Learned estimates of DFT results for real and hypothetical materials

When C$_{24}$H$_{32}$ZnN$_{4}$S$_{6}$ (space group P$\bar{1}$, no. 2) is calculated with ML-r2SCAN+rVV10 shifted to the HSE06 gap, the direct absorption at 589 nm is 0 per μm.
We ran ML-r2SCAN on the calcium gallium silicide Ca$_{6}$GaSi$_{2}$ (space group Immm, no. 71) and found that its lowest plasma frequency is 1.3 eV.
When Pd3Mg3Ni2 (space group P-62m) is calculated with ML-r2SCAN, the interband ε2 (3 eV) is 10.
We ran ML-r2SCAN on the magnesium strontium zirconium oxide MgSr$_{2}$Zr$_{2}$O$_{7}$ (space group Imm2, no. 44) and found that its widest phonon gap is 50 cm-1.
We ran ML-r2SCAN with spin–orbit coupling on V2Ni3O8 (space group P21) and found that its valence spin splitting is 0.6 meV.
When intermetallic Zr$_{3}$Al$_{4}$V$_{2}$Ga$_{9}$ (space group I4mm, no. 107) is calculated with ML-r2SCAN, the mean interband ε2 from 800 to 2500 nm is 36.
When LiHCO$_{3}$ (lithium bicarbonate) (space group P2$_{1}$/c, no. 14) is calculated with ML-r2SCAN+U shifted to the HSE06 gap, the efficiency of an ideal solar cell 0.5 μm thick by direct absorption is 0 %.
When double perovskite Sr$_{2}$TbRuO$_{6}$ is calculated with ML-HSE06, the birefringence is 0.02.
When intermetallic CoZr$_{2}$Ga$_{9}$ (space group P4/mmm, no. 123) is calculated with ML-r2SCAN, the interband ε2 (1 eV) is 44.
We ran ML-r2SCAN on ordered Ga$_{0.75}$Al$_{0.25}$P (space group P$\bar{4}$3m, no. 215) and found that its hole density of states mass is 1.9 m_e.
We ran ML-r2SCAN+rVV10 on CsCuCrSSe$_{2}$ (space group P2$_{1}$/m, no. 11) and found that its resistivity times mean free path is 50 ×10⁻¹⁶ Ω m².
We ran ML-r2SCAN on intermetallic Mg$_{7}$Ti$_{5}$ (space group C2/m, no. 12) and found that its mean sound speed is 3.7 km/s.
When Ba$_{2}$UGa$_{4}$P$_{2}$S$_{15}$ (space group I422, no. 97) is calculated with ML-r2SCAN+rVV10, the electron mass (along c) is 10 m_e.
We ran ML-r2SCAN+U on the cesium hafnium iron oxide CsHfFe$_{3}$O$_{10}$ (space group C2, no. 5) and found that its Curie Weiss temperature is -295 K.
When intermetallic Mn$_{7}$RuPt$_{10}$ (space group I4/mmm, no. 139) is calculated with ML-r2SCAN, the universal anisotropy index is 0.5.
When Hf4AgAu3 (space group P4mm) is calculated with ML-r2SCAN, the reflectance (550 nm) is 51 %.
We ran ML-r2SCAN on intermetallic Zr$_{2}$Nb$_{3}$Ir (space group P6$_{3}$/mmc, no. 194) and found that its interband ε2 (0.5 eV) is 71.
When intermetallic YCuTi (space group R3m, no. 160) is calculated with ML-r2SCAN, the rms Fermi velocity is 2.2 ×10⁵ m/s.
When HgV2O6 (space group C2/m) is calculated with ML-r2SCAN, the electron Frohlich coupling is 3.4.
We ran ML-r2SCAN+U and HSE06 on Sr$_{2}$YSbO$_{6}$ (space group C2/m, no. 12) and found that its reflectance below the gap is 0.09.
We ran ML-r2SCAN+rVV10 on V$_{Sr}^{0}$ in ordered SrSe$_{0.75}$S$_{0.25}$ (space group Pm$\bar{3}$m, no. 221) and found that its change of the net moment by a vacancy is 0.66 μB.
We ran ML-r2SCAN+rVV10 on the (110) surface of Bi3InSe6 (space group Cmc21) and found that its predicted gap at face is 1.0 eV.
We ran ML-r2SCAN+rVV10 on La$_{2}$Gd$_{4}$Ti$_{2}$GeO$_{15}$ (space group P2$_{1}$/m, no. 11) and found that its predicted least direct gap is 3.4 eV.
We ran ML-HSE06 on the thallium manganese tin oxide TlMnSnO$_{6}$ (space group Imm2, no. 44) and found that its predicted band gap with spin-orbit coupling is 1.2 eV.